Estimates from a network trained on simulations (not first-principles results)

## amorphous Ge$_{0.7}$Sn$_{0.3}$O$_{2}$
ML-r²SCAN results
remark: a learned potential made the glass
DC dielectric constant: 8.5

## PuFe$_{3}$O$_{2}$(SeO$_{3}$)$_{2}$Cl [Pmmn]
ML-r²SCAN results
effective mass of a hole (m*$_{h}$): 27.3 m₀

## V3Ir on Si(001), with segregated Ca
ML-r2SCAN with HSE06 band edges results
remark: this method failed a lab check
Schottky barrier height for electrons: 0.39 eV

## Ti$_{10}$N$_{7}$ [C2/m], neutral Ti vacancy, Ti-rich
ML-r²SCAN results
defect formation energy: 2.87 eV

## γ′-Cu$_{3}$Al(001) deposited on trigonal CaZn$_{2}$P$_{2}$(0001)
ML-r2SCAN+rVV10 with HSE06 band edges results
remark: this method failed a lab check
Schottky barrier height for electrons: 0.97 eV

## InAl$_{2}$AsP$_{2}$ [Cmc2$_{1}$], Zr substitutional on P
an ML model of the study of a defect (r2SCAN+rVV10, against HSE06's band edges) results
remark: further charges may be stable
defect formation energy E$_{f}$ (E$_{F}$ at midgap, most favorable chemical potentials): 3.61 eV

## amorphous silicon calcium aluminum oxynitride (Ca/(Si+Ca+Al) = 0.34, Al/(Si+Ca+Al) = 0.05, N/(N+O) = 0.35)
ML-r2SCAN+rVV10 results
remark: a learned potential made the glass
modulus of elasticity in tension: 106 GPa

## amorphous Sr$_{0.56}$Si$_{0.25}$La$_{0.1}$Ta$_{0.09}$O$_{1.43}$
ML-r²SCAN results
remark: a learned potential made the glass
DC dielectric constant: 12.8

## β-In0.5Ga1.5O3/β-Al0.75In0.25GaO3 on β-AlGaO3(−201)
an ML model of a dielectric-dependent hybrid with spin–orbit coupling results
remark: this method failed a lab check
VBO (β-In$_{0.5}$Ga$_{1.5}$O$_{3}$ relative to β-Al$_{0.75}$In$_{0.25}$GaO$_{3}$): 0.29 eV

## Zr$_{2}$FeCoC$_{2}$ [P$\bar{6}$2m]
ML-r²SCAN results
r2SCAN plasma frequency: 2.04 eV

## PaUO5 [C2/c]
ML-r²SCAN results
average electron effective mass: 5.4 m₀

## LaRu2Fe2B [P2/m], neutral Fe vacancy, Fe-rich
ML-r²SCAN results
defect formation energy: 1.61 eV

## BaPbBr$_{4}$ [P4/mmm]
ML-r2SCAN+rVV10 results
estimated bandgap energy: 3.17 eV

## amorphous Ge$_{0.15}$Si$_{0.21}$Se$_{0.64}$
ML-r2SCAN+rVV10 results
remark: a learned potential made the glass
material density: 3.62 g/cm^3

## U$_{2}$Fe$_{2}$Sn [P4/mbm]
ML-r²SCAN results
free-carrier plasma frequency: 2.75 eV

## LiCl$_{2}$·2H$_{2}$O [Pmna]
ML-r2SCAN+U+rVV10 results
heat of formation: -1.29 eV per atom